film of Hf2Ga3 on diamond (100) | ML-r2SCAN with HSE06 band edges (remark: this method failed a lab check) | Schottky barrier height for electrons: 3.91 eV
ScSn2 on β-Ga2O3(100) | ML-r2SCAN with HSE06 band edges (remark: this method failed a lab check) | Schottky barrier height for electrons: 0.10 eV
Sc4Pt2PdAu (space group R-3m, no. 166) | ML-DFT-r2SCAN | ΔEf: -1.11 eV atom⁻¹
monolayer PbI2 supported on Sn (101) | ML-r2SCAN+rVV10 with HSE06 band edges (remark: this method failed a lab check) | Schottky barrier height for electrons: -0.08 eV
Na8Si7O18 (space group R-3m, no. 166) | ML-DFT-r2SCAN | static dielectric constant: 7.6
amorphous Al38Se51Te11 | ML-r2SCAN with HSE06's shift (remark: a learned potential made the glass; this method failed a lab check) | predicted Tauc-plot optical bandgap: 2.18 eV
Rb2KPaO4 (space group P2/m, no. 10) | ML-DFT-HSE06 | predicted E_gap: 4.52 eV
amorphous La2O3-Sc2O3 (molar ratio 65:35) | ML-DFT-r2SCAN (remark: a learned potential made the glass) | form. energy: -3.39 eV atom⁻¹
(011) Ge2NBr5 surface (space group P21/c, no. 14), from the bulk band edges | ML-DFT-HSE06 | VBM depth below vacuum: 7.66 eV
InTiO (space group P-6m2), (10-12) surface | ML-DFT-r2SCAN | surface energy γ: 0.79 J/m2
(100) ZnTe2 surface (space group P21/c, no. 14), from the bulk band edges | ML-DFT-r2SCAN | VBM depth below vacuum: 4.87 eV
Bi3TeI3F4 (space group P3m1, no. 156) | ML-DFT-HSE06 | predicted E_gap: 2.22 eV
AgMg (110) on top of TiO2 (101) (anatase structure) | ML-r2SCAN+rVV10 (remark: this method failed a lab check) | ideal work of separation (W_sep): 1.12 J/m2
K3Sm(BO3)2 (space group Pnma, no. 62) | ML-DFT-r2SCAN | optical dielectric constant: 2.73
Li8BeCdO6 (space group P-1, no. 2) | ML-r2SCAN+rVV10 | rigidity modulus: 60 GPa
Al2TeS2 (space group R3m, no. 160), S-on-Al antisite defect | ML-r2SCAN+rVV10 with HSE06 band edges (remark: further charges may be stable) | E(0/-1) - E_VBM: 0.92 eV
RbVRhIO8 (space group I41md, no. 109) | ML-r2SCAN+U | ΔEf: -1.35 eV atom⁻¹
monolayer SnS2 supported on Ag (111) | ML-r2SCAN+rVV10 with HSE06 band edges (remark: this method failed a lab check) | Schottky barrier height for electrons: 0.14 eV
fcc Ni (110) on top of anosovite-type Ta3N5 (001) | ML-r2SCAN+rVV10 (remark: this method failed a lab check) | separation work: 3.18 J/m2
trigonal La2O3 (01-11) on top of SnSe (010) [Cmcm] | ML-r2SCAN+rVV10 with HSE06 band edges | valence band lineup (La2O3 measured from SnSe): -2.60 eV
RbTl4Bi2 (space group Cccm, no. 66) | ML-r2SCAN+rVV10 | rigidity modulus: 7.5 GPa
amorphous In2O3–SnO2–Al2O3 (32.8 mol% In2O3, 54 mol% SnO2, 13.1 mol% Al2O3) | ML-r2SCAN+rVV10 (remark: a learned potential made the glass) | energy of formation from the elements: -2.01 eV atom⁻¹
(001) Y2ScIn9 surface (space group P4/mmm, no. 123) | ML-RPBE | energy of oxygen adsorption with the revised Perdew–Burke–Ernzerhof (RPBE) functional: -0.79 eV
(210) ScMg surface (space group Pm-3m, no. 221) | ML-DFT-PBEsol | E_vac − EF: 3.50 eV